Estimates for ideal, clean interfaces

Calculations on a film of FeNi3(110) on Li2Se(110) with ML-r2SCAN+rVV10 (remark: this method failed a lab check: work of separation) yield a work of separation W_sep of 1.36 J m-2.
With ML-r2SCAN+rVV10, we obtain for P213 RhSi(110) on C2/m Nb2Se(100) a work of separation W_sep of 2.04 J m-2.
With ML-r2SCAN+rVV10, we obtain for the La(001)/Si-ended V3Si(111) interface (remark: this method has passed no lab check, and failed one on pairs that react) a work of separation W_sep of 2.79 J m-2.
Calculations on a film of YB6(111) on ThP(100) with ML-r2SCAN+rVV10 yield a work of separation W_sep of 1.46 J m-2.
With ML-r2SCAN+rVV10, we obtain for a film of YCu5(0001) on Ba2ZnN2(001) (remark: this method failed a lab check: work of separation) a work of separation W_sep of 1.47 J m-2.
With ML-r2SCAN+rVV10, we obtain for a film of Mo(110) on NiMnSb(110) a work of separation W_sep of 3.49 J m-2.
With ML-r2SCAN+rVV10, we obtain for the Cr(110)/TeO2(101) interface (remark: this method failed a lab check: a work of adhesion's change between two substrates) a work of separation W_sep of 3.49 J m-2.
Calculations on a film of TaMoN(001) on In(101) with ML-r2SCAN+rVV10 yield a work of separation W_sep of 1.27 J m-2.
Calculations on a film of CrSb(10-10) on TiB(101) with ML-r2SCAN+rVV10 yield a work of separation W_sep of 2.61 J m-2.
Calculations on a film of TiW(110) [bcc (110)] on Ag2GeS3(100) with ML-r2SCAN+rVV10 (remark: this method failed a lab check: work of separation) yield a work of separation W_sep of 2.9 J m-2.
Calculations on a film of t-HfO2(100) on NaInS2(10-14) with ML-r2SCAN+rVV10 yield a work of separation W_sep of 0.56 J m-2.
With ML-r2SCAN+rVV10, we obtain for a film of HfMo2(111) on CdTe(100) (remark: this method failed a lab check: work of separation) a work of separation W_sep of 2.73 J m-2.